# Approximate values from a learned model for possibly hypothetical materials (not calculations)

* hexagonal C(0001)/Nb2O5(100) interface: ML-r2SCAN+rVV10 with HSE06 band edges (remark: this method failed a lab check) electron barrier 0.3 eV
* R-3c Ti2O3(0001) on R-3m RbLaS2(0001): ML-r2SCAN+rVV10 with HSE06 band edges (remark: this method failed a lab check) electron barrier 2.4 eV
* Pt(110)/cubic BN(110) interface: ML-r2SCAN+rVV10 with HSE06 band edges (remark: this method failed a lab check) electron barrier 3.3 eV
* Ag2F(01-11)/CaSe(100) interface: ML-r2SCAN+rVV10 with HSE06 band edges (remark: this method failed a lab check) electron barrier 1.8 eV
* Co2MnSi(110)/Sr2In2O5(100) interface: ML-r2SCAN+rVV10 with HSE06 band edges (remark: this method failed a lab check) electron barrier 0.8 eV
* NbSe2(0001)/CaI2(0001) interface: ML-r2SCAN+rVV10 with HSE06 band edges (remark: this method failed a lab check) electron barrier 3.2 eV
* YPt3(111)/SrSnO3(001) interface: ML-r2SCAN+rVV10 with HSE06 band edges (remark: this method failed a lab check) electron barrier 0.3 eV
* WC(11-20)/ZnSe(110) interface: ML-r2SCAN+rVV10 with HSE06 band edges (remark: this method failed a lab check) electron barrier 0.7 eV
* I4/mmm In(110) on I-42d AgInTe2(110): ML-r2SCAN+rVV10 with HSE06 band edges (remark: this method failed a lab check) electron barrier 0.2 eV
* Fe2B(101)/GaGeTe(0001) interface: ML-r2SCAN+rVV10 with HSE06 band edges (remark: this method failed a lab check) electron barrier 0.3 eV
* Bi(01-12)/triclinic HfZrO4(110) [baddeleyite (110)] interface, lattice match 3: ML-r2SCAN+rVV10 with HSE06 band edges (remark: this method failed a lab check) electron barrier 2.2 eV
* P-6m2 TaN(10-11) on P-4m2 InGaSb2(100) [zincblende (110)]: ML-r2SCAN+rVV10 with HSE06 band edges (remark: this method failed a lab check) electron barrier 0.0 eV
* MoSi2(001)/CuInTe2(110) interface: ML-r2SCAN+rVV10 with HSE06 band edges (remark: this method failed a lab check) electron barrier 0.3 eV
* Ta2Ni(101)/K2Se(111) interface: ML-r2SCAN+rVV10 with HSE06 band edges (remark: this method failed a lab check) electron barrier 0.0 eV
* P-31m Ta2N(10-10) on Pmc21 AlInN2(100) [wurtzite (11-20)], fit 3: ML-r2SCAN+rVV10 with HSE06 band edges (remark: this method failed a lab check) electron barrier 0.4 eV
* Pd5B2(100)/RbPrSe2(0001) interface: ML-r2SCAN+rVV10 with HSE06 band edges (remark: this method failed a lab check; 4f levels left out) electron barrier 2.3 eV
* CoSn(0001)/FeGa3(101) interface: ML-r2SCAN+rVV10 with HSE06 band edges (remark: this method failed a lab check) electron barrier 0.4 eV
* Pd2Ge(10-10)/SrCuAs(11-20) interface: ML-r2SCAN+rVV10 with HSE06 band edges (remark: this method failed a lab check) electron barrier 0.5 eV
* Sb2Te(0001)/monoclinic HfO2(11-1) interface: ML-r2SCAN+rVV10 with HSE06 band edges (remark: this method failed a lab check) electron barrier 2.3 eV
* LaZn5(10-10)/BaCu2Se2(001) interface: ML-r2SCAN+rVV10 with HSE06 band edges (remark: this method failed a lab check) electron barrier 0.9 eV
* HfSi2(010)/ZnSnSb2(110) interface: ML-r2SCAN+rVV10 with HSE06 band edges (remark: this method failed a lab check) electron barrier 0.3 eV
* Fd-3m Bi2Ru2O7(111) on R-3m Ba3Nb2O8(0001): ML-r2SCAN+rVV10 with HSE06 band edges (remark: this method failed a lab check) electron barrier 2.4 eV
* CaTi2O4(001)/ZnIn2Se4(001) interface: ML-r2SCAN+rVV10 with HSE06 band edges (remark: this method failed a lab check) electron barrier 0.1 eV
* P4/mmm BaNb4O6(001) on F-43m SiC(110): ML-r2SCAN+rVV10 with HSE06 band edges (remark: this method failed a lab check) electron barrier 0.7 eV